ML estimates for real and hypothetical materials:

Within ML-HSE06, a Ni-on-Lu substitution in LuSe₂ (Pnma) (remark: further charges may be stable) is found to have a (1-/0) CTL above the VBM of 0.00 eV.
Sc₇Fe₉O₂₄ (P1) was studied in ML-r²SCAN+U, where its incompressibility equals 188 GPa.
Within ML-r²SCAN+rVV10, the NiC₄N₂H₈O₄ bilayer (remark: this method failed a lab check) is found to have an interlayer separation energy of 0.549 J/m2.
the Au(111) [Fm-3m]/SiC₂N₄(111) [Pn-3m] contact was studied in ML-r²SCAN+rVV10 with HSE06 band edges (remark: this method failed a lab check), where its ΦBn equals 3.67 eV.